Estimates, from a fitted model

# ML-estimated band gap [electron-volts]; ML-estimated atomic volume [Å³]; ML-estimated Debye θ [kelvins]
NdP2.85V0.15O9: 3.79 13.6 420
FeEr2Se4: 1.21 25 220
YMn0.96Nd0.04O3: 1.35 12.0 506
Re3GdO12: 3.86 16.2 254
Cs0.92Na0.08LuNb6Cl18: 1.19 24 210
NbNS: 1.36 14.4 454
Li0.8Zn0.2Ge1.58Ga0.42N3: 3.56 11.3 620
SrAl2S4: 4.96 23 337
Ba0.05Sr0.95Al2O4: 6.68 13.8 500
Zn0.1Hg0.9Te: 0.15 33 141
BaAg2SiS4 [I-42m]: 2.39 23 223
Zn1.97Cd1.03P2: 1.07 18.9 286
K2EuSiSe4: 2.24 30 182
Cs4Tm3YbS8: 2.91 28 218
TaCuO4: 1.92 11.2 414
CuCaAlF7: 4.85 12.2 455
Fe2HgS4: 0.80 21 219
Zn0.02Cd0.98Se: 1.74 28 184
LiSr2GaS4: 3.53 22 309
In1.96Cu0.04Se2.99: 1.54 28 182
K4Bi2Ge8O21: 3.71 15.4 340
Cs0.8Rb0.2PtF6: 1.81 16.7 173
Ca0.2Sr0.8TiO3: 3.27 11.8 547
TiFe1.8Co0.2Si: 0.30 11.8 651
Ag4BeGe2S7: 2.31 21 248
Sm2Mg0.2Ca0.8IrO6: 0.78 12.7 383
MgGeTe: 1.16 27 230
Tb4.95AgIn0.05S8: 2.29 22 276
Yb1.94Mn0.06O3: 4.67 14.1 387
SrTa2H2O7 [I4/mmm]: 3.90 11.8 425
Na2.1Li0.9SmSb2: 0.61 26 248
Cs2Sn2Hg3S8: 2.60 29 147